Estimates, from a fitted model

Columns: ML-estimated elastic modulus [GPa]; ML-estimated Debye temperature [K]; ML-estimated incompressibility [GPa]; ML-estimated thermal conductivity [W/m·K]
Mo₆Pt₇ (R3̄m) | 370, 390, 292, 26.8
SrNi₃Ge₂ (Pmc2₁) | 100, 300, 89, 16.6
Ta₀.₅₄Fe₀.₃Ga₀.₀₃₂Al₀.₁₂₈ | 250, 340, 218, 7.7
Li₄Sm₂W₂S₃O₁₄ | 80, 350, 63, 1.53
Ce2Ni1.67Sc0.5Mg0.5 | 55, 200, 54, 1.57
Ti0.9Hf0.1Pd | 110, 260, 150, 11.1
SeGa₂ | 61, 250, 44.7, 13.6
LiCoVO4 | 120, 520, 100, 2.67
Hf₀.₈₇Ta₀.₁₃C₀.₉₄ | 460, 550, 250, 29.5
ScTa₄Ti₄Al₁₀ | 200, 430, 130, 19.2
La₀.₁Y₀.₉MnSi | 140, 390, 92, 3.25
ZnAs₈H₆C₅ | 20, 200, 13.7, 2.42
Ba(IrZn)₂ | 90, 200, 89, 16.9
Y₂Ti₂S₅Se₂ | 73, 290, 56, 1.21
Pd₀.₈Pt₀.₂ | 150, 270, 212, 61
Hf₀.₉₆Sm₀.₀₄Al | 190, 340, 117, 18.7
Ho₃TlO | 130, 250, 91, 14.5
Ba(NbCl₆)Cl | 26, 180, 20.1, 0.79
FeMnP₀.₈₈Si₀.₁₂ | 230, 480, 142, 3.85
CdP | 79, 260, 66, 2.34
ZrTa₄Si₅ | 300, 440, 191, 17.4
HfAs₂ | 180, 350, 129, 4.65
Fe4Si7Ta4 | 320, 490, 217, 5.8
CsCuSnTe3 | 27, 140, 20.6, 0.57
Mg₈.₉Ni₁₆Ge₄.₁ | 160, 410, 122, 28.7
Ti2SeC | 260, 620, 172, 21.2
Sc₀.₉₄Nb₀.₀₆C (Fm3̄m) | 260, 730, 166, 18.7
Dy₃Nb₀.₃₆Ta₀.₆₄O₇ | 200, 430, 147, 1.08
Sc₂(CoSi)₃ | 240, 530, 158, 16.4
BaCeEu₃NbO₁₀ | 160, 380, 134, 2.09
CeGa₃ | 120, 280, 81, 15.5
Ce₆MnIn₃Pd | 56, 170, 48.0, 0.93